Machine-learning estimates, not calculations

estimated r²SCAN+rVV10 run on LaRu2(110)/LaCd(110) stack finished: ideal work of separation (W_sep) = 2.91 J/m2
estimated r²SCAN+rVV10 run on calcium(111)/tantalum pentoxide (110) interface (remark: this method failed a lab check: a work of adhesion's change between two substrates) finished: separation work = 2.11 J/m2
estimated r²SCAN+rVV10 run on Pnma Ca2Ge(100) on R-3m Al4C3(0001) finished: ideal work of separation (W_sep) = 0.73 J/m2
estimated r²SCAN+rVV10 run on Fm-3m Fe3Si(110) on P63mc AlN(0001)B (remark: this method failed a lab check: work of separation) finished: ideal work of separation (W_sep) = 2.22 J/m2
estimated r²SCAN+rVV10 run on Cmcm ScGe(010) on P42/nmc ZrO2(100) (remark: this method failed a lab check: work of separation) finished: ideal work of separation (W_sep) = 1.96 J/m2
estimated r²SCAN+rVV10 run on titanium carbide (100)/Pd3B(001) stack finished: ideal work of separation (W_sep) = 2.43 J/m2
estimated r²SCAN+rVV10 run on iron(100)/dititanium carbide (100) stack finished: ideal work of separation (W_sep) = 3.59 J/m2
estimated r²SCAN+rVV10 run on molybdenum diphosphide (111)/indium monosulfide (100) stack (remark: this method failed a lab check: work of separation) finished: ideal work of separation (W_sep) = 0.56 J/m2
estimated r²SCAN+rVV10 run on Nb3B4(001)/scandium trialuminide (100) stack finished: ideal work of separation (W_sep) = 3.45 J/m2
estimated r²SCAN+rVV10 run on tungsten carbide (11-20)/dysprosium dihydride (111) stack finished: ideal work of separation (W_sep) = 2.75 J/m2
estimated r²SCAN+rVV10 run on I4/mmm Bi2O2Se(101) on Fm-3m Li2O(111) finished: ideal work of separation (W_sep) = 0.57 J/m2
estimated r²SCAN+rVV10 run on Sn(100) on Sr-ended SrZrO3(101) (orthorhombic perovskite structure) (remark: this method failed a lab check: a work of adhesion's change between two substrates) finished: separation work = 0.79 J/m2